Estimated by a model fitted to DFT

formula, space group, system, method, remark, result
β-Si3N4, -, Nb–N defect pair (Nb_Si–N_i), surrogate HSE06, -, binding energy (positive if they attract) (Nb_Si(+1) + N_i(0) → Nb_Si–N_i(+1)) 1.01 eV
fluorite-type CoSi2, -, vacancy-mediated Te diffusion on the Si sublattice, estimated r²SCAN, -, migration barrier 2.19 eV
zincblende SiGe, -, "O–S defect pair (O_Si–S_Ge), ordered alloy", surrogate HSE06, -, binding energy (positive if they attract) (O_Si(0) + S_Ge(+1) → O_Si–S_Ge(+1)) 2.19 eV
Si, -, Mg–Pt defect pair (Mg_Si–Pt_Si), ML-HSE06, -, binding energy (positive if they attract) (between neutral defects) 2.18 eV
zinc-blende ZnSe, F-43m, Ca on Zn's site next to interstitial Cr, ML-HSE06, -, binding energy (positive if they attract) (between neutral defects) 0.17 eV
c-BN, -, Ag–Al defect pair (Ag_B–Al_B), surrogate HSE06, -, binding energy (positive if they attract) (Fermi level at the valence band's top) 0.17 eV
MgO, -, Cl–vacancy defect pair (Cl_O–V_O), estimated HSE06, -, binding energy (positive if they attract) (between neutral defects) 0.31 eV
zircon (ZrSiO4), -, Lu–Sr defect pair (Lu_Zr–Sr_Zr), estimated HSE06, -, binding energy (positive if they attract) (between neutral defects) 0.47 eV
ordered crystalline ZnGaInO4, -, "Fe hopping between interstitial positions, 1+ charge state", ML-r²SCAN, -, migration barrier 0.38 eV
4H-SiC, P63mc, Cl on C's site next to O on C's site, surrogate HSE06, shallow levels aren't counted, transition level above valence band (+3/+2) 1.92 eV
monoclinic ZrO2, "P21/c, monoclinic", F–In defect pair (F_O–In_Zr), surrogate HSE06, -, binding energy (positive if they attract) (F_O(+1) + In_Zr(0) → F_O–In_Zr(+1)) 0.23 eV
monoclinic HfO2, P21/c, Sc on Hf's site next to Ta on Hf's site, estimated HSE06, shallow levels aren't counted, transition level above valence band (-1/-2) 5.39 eV
AlN, -, Y–C defect pair (Y_Al–C_i), ML-predicted HSE06, -, binding energy (positive if they attract) (Y_Al(0) + C_i(+2) → Y_Al–C_i(+2)) 0.53 eV
cubic In2O3, -, vacancy–Cl defect pair (V_O–Cl_i), ML-predicted HSE06, shallow levels aren't counted, transition level below conduction band (+3/+2) 0.58 eV
GaAs, -, "vacancy-mediated Li diffusion on the Ga sublattice, 5- charge state", estimated r²SCAN, -, migration barrier 1.76 eV
HfZrO4, Pc, "Ge on Zr's site next to interstitial O, an ordered alloy", estimated HSE06, -, binding energy (positive if they attract) (Ge_Zr(0) + O_i(+2) → Ge_Zr–O_i(+2)) 0.7 eV
α-quartz SiO2, "P3221, trigonal", F–Na defect pair (F_i–Na_i), estimated HSE06, shallow levels aren't counted, transition level above valence band (+1/0) 0.89 eV
fluorite CaF2, -, F–Cu defect pair (F_Ca–Cu_i), ML-estimated HSE06, -, binding energy (positive if they attract) (F_Ca(-5) + Cu_i(-1) → F_Ca–Cu_i(-6)) 1.93 eV
corundum (Al2O3), -, Y–Mn defect pair (Y_Al–Mn_i), surrogate HSE06, -, binding energy (positive if they attract) (Y_Al(0) + Mn_i(-1) → Y_Al–Mn_i(-1)) 0.59 eV
Ge, -, Sn–N defect pair (Sn_Ge–N_i), estimated HSE06, -, binding energy (positive if they attract) (between neutral defects) 0.2 eV
ZnTe, -, "Zr hopping between interstitial positions, 2+ charge state", ML-estimated r²SCAN, -, migration barrier 1.45 eV
zincblende BAs, -, "vacancy-mediated Ca diffusion on the B sublattice, 2- charge state", estimated r²SCAN, -, migration barrier 3.66 eV
wurtzite GaN, P63mc, interstitial K next to interstitial Ni, ML-predicted HSE06, -, binding energy (positive if they attract) (Fermi level at the conduction band's bottom) 0.17 eV
AlAs, -, Mn–O defect pair (Mn_i–O_i), surrogate HSE06, shallow levels aren't counted, transition level above valence band (+2/+1) 0.44 eV